These calculated values have been blurred a little, so none is exact

Q: What does approximate HSE06 give for the Mg_Hf-Ta_Hf complex in ferroelectric orthorhombic HfO2 (remark: the host may rearrange around Mg_Hf–Ta_Hf(+1); the host may rearrange around Mg_Hf(0))?
A: The stabilization energy of the pair in Mg_Hf(0) + Ta_Hf(+1) → Mg_Hf–Ta_Hf(+1) is 0.33 eV.

Task: estimate the approximate HSE06 result for interstitial H beside Hf on the Al site in θ-Al2O3 (C2/m).
Answer: position of the 0/-1 level above the VBM 5.91 eV